Predictions of a model fitted to DFT for real and hypothetical materials (not simulated directly).

The (310) surface of MgTaF6 (space group C2/m) was studied in ML-r²SCAN+U, where its ionisation energy equals 4.48 eV.

monolayer SnS on NbN(100) was studied in ML-r²SCAN+rVV10 with HSE06 band edges (remark: this method failed a lab check), where its n-type SBH equals 0.53 eV.

Within ML-DFT-r2SCAN, ordered MgSn₀.₅Ge₀.₅P₂ (space group I4̄) is found to have a high-frequency dielectric constant of 8.2.

Zn4Ni6Sn2Pd3Rh5 (space group Ima2) was studied in ML-DFT-r2SCAN, where its plasma frequency ωp equals 3.26 eV.